Estimated by a model fitted to DFT

## diamond cubic elemental silicon (Fd-3m), N–Si complex (N_Si–Si_i)
estimated HSE results
pair binding energy for neutral defects (energy released on pairing): 3.06 eV

## beta-Si3N4 (P63/m), As on Si's site next to Zn on Si's site
surrogate HSE results
pair binding energy for neutral defects (energy released on pairing): 4.23 eV

## θ-Al2O3 (C2/m), Be on Al's site next to interstitial Cu
surrogate HSE results
pair binding energy for neutral defects (energy released on pairing): 6.38 eV

## HfZrO4 (Pc), Ca on Zr's site next to Ta on Hf's site, an ordered alloy
ML-predicted HSE results
pair binding energy for Ca_Zr^-2 + Ta_Hf^0 ⇌ (Ca_Zr–Ta_Hf)^-2 (energy released on pairing): 0.14 eV

## zircon (ZrSiO4), Ga–Re complex (Ga_Zr–Re_Si)
surrogate HSE results
pair binding energy for Ga_Zr^-1 + Re_Si^+2 ⇌ (Ga_Zr–Re_Si)^+1 (energy released on pairing): 1.06 eV

## wurtzite beryllium monoxide (P6_3mc), Re–Sb complex (Re_Be–Sb_Be)
estimated HSE results
pair binding energy for Re_Be^-2 + Sb_Be^-3 ⇌ (Re_Be–Sb_Be)^-5 (energy released on pairing): -0.26 eV

## 2H-tungsten(IV) selenide, Cl–Ge complex (Cl_Se–Ge_W)
estimated HSE results
pair binding energy for Cl_Se^+1 + Ge_W^-1 ⇌ (Cl_Se–Ge_W)^0 (energy released on pairing): 0.79 eV

## sphalerite (zinc monosulfide), Ni–H complex (Ni_Zn–H_i)
ML-predicted HSE results
pair binding energy for neutral defects (energy released on pairing): 1.53 eV

## 4H-carborundum, Sc–O complex (Sc_Si–O_i)
ML-HSE results
pair binding energy for Sc_Si^0 + O_i^+1 ⇌ (Sc_Si–O_i)^+1 (energy released on pairing): 1.5 eV

## h-boron nitride, I–Mg complex (I_N–Mg_B)
ML-HSE results
pair binding energy for I_N^+2 + Mg_B^+1 ⇌ (I_N–Mg_B)^+3 (energy released on pairing): 1.51 eV

## hafnium(IV) silicate (HfSiO4) (I4_1/amd), Ge–vacancy complex (Ge_Hf–V_Hf)
estimated HSE results
pair binding energy for neutral defects (energy released on pairing): 0.49 eV

## alpha-quartz GeO2 (P3121), C on O's site next to Mg on Ge's site
estimated HSE results
pair binding energy for Fermi level at the conduction band minimum (energy released on pairing): -2.31 eV